Estimates, from a fitted model

# ML-estimated average volume per atom [Å³ per atom]; ML-estimated bulk modulus K [GPa]
Al$_{5}$Ce$_{4}$S$_{13}$: 21.6 67
Sr2NbHI7Br: 35.8 16.2
Al$_{3}$Mn$_{5}$Rb$_{4}$Li$_{3}$F$_{30}$: 13.12 52
Mg2IrO4: 10.58 161
Li$_{2}$Mg$_{2}$Se$_{3}$O$_{12}$: 12.08 55
La$_{3}$P$_{2}$N$_{5}$S$_{2}$: 16.12 104
Rb2AgF3: 20.8 33.8
Ga$_{3}$Te$_{2.98}$Se$_{0.02}$I (space group #62): 32.3 23.7
Ga$_{41}$Au$_{8}$: 18.41 73
Sr6ErTa3O15: 14.69 112
SmSr0.1V1.9IO9 (space group Pbcm): 14.40 66
Fe0.1Cu0.9Cr2S4: 17.02 96
LiPPbS$_{4}$: 22.5 27.2
Cu$_{9}$Lu$_{2}$Te$_{6}$S$_{18}$N$_{8}$: 21.5 31.2
ZnCs4P2: 41.8 15.7
LaH$_{6}$C$_{5}$O$_{7}$: 10.28 28.1